These calculated values have been blurred a little, so none is exact

Crystal, Space group, Case, Method, Remark, Result
monoclinic HfO2, P21/c, C on O's site next to interstitial Li, approximate hybrid DFT (HSE06), -, Eb for neutral pair from neutral constituents (positive if bound) 2.72 eV
zircon (ZrSiO4), -, F_O–La_Zr pair, approximate hybrid DFT (HSE06), -, Eb for F_O^1+ + La_Zr^1- -> (F_O–La_Zr)^0 (positive if bound) 0.62 eV
hafnium zirconate, Pc, "Sc_Hf–Y_Zr pair, ordered mixed crystal", approximate hybrid DFT (HSE06), -, Eb for Sc_Hf^1- + Y_Zr^1- -> (Sc_Hf–Y_Zr)^2- (positive if bound) -0.19 eV
θ-Al2O3, C2/m, F on O's site next to Mg on Al's site, approximate hybrid DFT (HSE06), -, Eb for F_O^1+ + Mg_Al^0 -> (F_O–Mg_Al)^1+ (positive if bound) 0.41 eV
m-zirconium oxide, -, C_O–Nb_Zr pair, approximate hybrid DFT (HSE06), -, Eb for Fermi level at the conduction band minimum (positive if bound) -0.86 eV
A-type lanthanum(III) oxide, -, Hf_La–O_i pair, approximate hybrid DFT (HSE06), -, Eb for Hf_La^1+ + O_i^2- -> (Hf_La–O_i)^1- (positive if bound) 0.69 eV
hafnium orthosilicate, I41/amd, P_Si–V_Si pair, approximate hybrid DFT (HSE06), P_Si–v_Si can rearrange into a lower defect; v_Si(0) can rearrange into a lower defect; v_Si can rearrange into a lower defect, Eb for neutral pair from neutral constituents (positive if bound) 4.35 eV
elemental silicon, -, C_Si–C_Si pair, approximate hybrid DFT (HSE06), -, Eb for C_Si^0 + C_Si^0 + e⁻ -> (C_Si–C_Si)^1- (positive if bound) -1.03 eV